Rough figures, taken from calculations and perturbed at random.

For a system consisting of the P6<sub>3</sub>/mmc Na<sub>3</sub>Sb(10-11)/P2<sub>1</sub>/c HfO<sub>2</sub>(10-1) heterojunction, the approximate r²SCAN+rVV10 with HSE06 band edges valence offset (film less substrate) is 4.3 eV.
System: Na on Cd's site next to a vacancy of Cd in zinc-blende CdTe (F-43m); functional: approximate DFT-r2SCAN; metastable transition level above valence band (-2/-3): about 0.9 eV.
Method: approximate DFT-r2SCAN; property: migration barrier (in all three dimensions); structure: B<sub>i</sub> migration in zinc-blende GaP (1- charge state); value: 0.80 eV.
Our approximate DFT-HSE06 estimate of the binding energy (positive if they attract) (Fermi level at mid-gap) for a Ge<sub>Si</sub>-Sc<sub>Si</sub> pair in 4H-SiC (P6<sub>3</sub>mc, #186) is 0.0 eV.
The table lists the approximate DFT-r2SCAN segregation energy (from the interior of Si) for an interfacial Sn_Ge or Sn_Si defect in the Si<sub>0.75</sub>Ge<sub>0.25</sub>/Si(110) heterostructure (1.19×10¹⁴ per cm²) (remark: the alloy is an ordered stand-in) as about -0.02 eV.
Our approximate DFT-r2SCAN estimate of the lowest energy found relative to the nearest pair (charge -2, 4.4 Å apart) for a Mg<sub>Si</sub>-Si<sub>C</sub> pair in 4H-SiC is about -0.44 eV.
The table lists the approximate HSE06 with spin–orbit coupling hole barrier from the first layer into the second for Zn0.75Cd0.25Te/MgSe0.6875Te0.3125 on GaSb(001) as about 1.1 eV.
